Output of a DFT surrogate for real and hypothetical materials.

According to ML-DFT-r2SCAN, tetragonal Au17 Ir3 Pt3 Sc3 (I4_1/amd) has an incompressibility of 173 GPa.
At the ML-DFT-PBEsol level, tetragonal Au1 La5 (P4/mmm) shows an incompressibility of 34.4 GPa.
According to ML-DFT-r2SCAN, CaZn2F6 (P63/mcm) has an incompressibility of 87 GPa.
According to ML-DFT-r2SCAN, cubic Bi1 Fe1 Ir2 (Fm-3m) has an incompressibility of 180 GPa.
According to ML-DFT-r2SCAN, tetragonal As4 Ca2 Cu1 Ni3 (P-4m2) has an incompressibility of 103 GPa.
At the ML-r²SCAN+rVV10 level, orthorhombic Rb1 Te1 Tl1 (Pnma) shows an incompressibility of 15.8 GPa.
At the ML-r²SCAN+rVV10 level, monoclinic C8H10N6O5 (P2_1) shows an incompressibility of 16.6 GPa.
According to ML-DFT-r2SCAN, tetragonal Al1 Mg4 Pt2 Tl1 (P-42m) has an incompressibility of 80 GPa.
According to ML-DFT-r2SCAN, tetragonal I1 La1 O1 Sb1 (P4/nmm) has an incompressibility of 27.0 GPa.
According to ML-DFT-r2SCAN, orthorhombic Ac4 Pt3 Te1 (Amm2) has an incompressibility of 67 GPa.
At the ML-DFT-r2SCAN level, orthorhombic Bi1 Zr2 (Pmmn) shows an incompressibility of 98 GPa.
At the ML-DFT-r2SCAN level, tetragonal Au4 Be3 Ca2 Ga14 Hf3 (P4/mmm) shows an incompressibility of 97 GPa.
At the ML-r²SCAN+rVV10 level, Sn14H14Mn2N2O16P2 (P-1) shows an incompressibility of 21.4 GPa.
At the ML-DFT-r2SCAN level, Y2MnGa6 (Fm-3m) shows an incompressibility of 82 GPa.
According to ML-DFT-r2SCAN, tetragonal Na1 O2 Y1 (I4_1/amd) has an incompressibility of 104 GPa.
At the ML-r²SCAN+rVV10 level, trigonal K4 Se1 Te3 (P-3m1) shows an incompressibility of 17.4 GPa.